| compound | functional | work per unit area to rigidly separate the interface [J/m²] |
|---|---|---|
| monolayer PtSe<sub>2</sub>/TiN(100) | ML-r²SCAN+rVV10 | 1.02 |
| monolayer SnO/Ti<sub>3</sub>C<sub>2</sub>Cl<sub>2</sub> | ML-r²SCAN+rVV10 | 0.19 |
| monolayer SnS on NiTe2 | ML-r²SCAN+rVV10 | 0.40 |
| monolayer GaSe/NiSi<sub>2</sub>(111) | ML-r²SCAN+rVV10 | 0.32 |
| monolayer PdS<sub>2</sub>/Cr(100) | ML-r²SCAN+rVV10 | 6.50 |
| monolayer ZrSe<sub>2</sub>/Pt<sub>3</sub>Sn(111) | ML-r²SCAN+rVV10 | 0.99 |
| monolayer GaS/Fe(110) | ML-r²SCAN+rVV10 | 1.14 |
| monolayer GaSe on TiN(100) | ML-r²SCAN+rVV10 | 0.59 |
| monolayer GaSe/NbSe<sub>2</sub> | ML-r²SCAN+rVV10 | 0.26 |
| monolayer α-In<sub>2</sub>Se<sub>3</sub> (tetrahedral In down)/Rh(110) | ML-r²SCAN+rVV10 | 2.82 |
| monolayer BiOI on Pt(100) | ML-r²SCAN+rVV10 | 0.97 |
| monolayer α-In<sub>2</sub>Se<sub>3</sub> (octahedral In down)/Au(111) | ML-r²SCAN+rVV10 | 0.72 |
| monolayer BiOI on In(101) | ML-r²SCAN+rVV10 | 0.32 |
| monolayer WSi2N4 on ZrN(100) | ML-r²SCAN+rVV10 | 0.61 |
| monolayer MoTe2 on NbSe2 | ML-r²SCAN+rVV10 | 0.35 |
| monolayer PtSe2 on ZrN(100) | ML-r²SCAN+rVV10 | 1.64 |
| monolayer α-In2Se3 (octahedral In down) on Zn(0001) | ML-r²SCAN+rVV10 | 0.53 |
| monolayer PtTe<sub>2</sub>/Au(100) | ML-r²SCAN+rVV10 | 1.06 |
| monolayer Sb<sub>2</sub>Te<sub>3</sub>/TiTe<sub>2</sub> | ML-r²SCAN+rVV10 | 0.26 |
| monolayer h-BN/Sn(101) | ML-r²SCAN+rVV10 | 0.27 |
| monolayer WSi<sub>2</sub>N<sub>4</sub>/Ta<sub>2</sub>Se | ML-r²SCAN+rVV10 | 0.35 |
| monolayer WSSe (S side down)/Rh(111) | ML-r²SCAN+rVV10 | 1.43 |
| monolayer BiOBr/Sn(101) | ML-r²SCAN+rVV10 | 0.26 |
| monolayer ZrS3 on Pt3Sn(111) | ML-r²SCAN+rVV10 | 0.86 |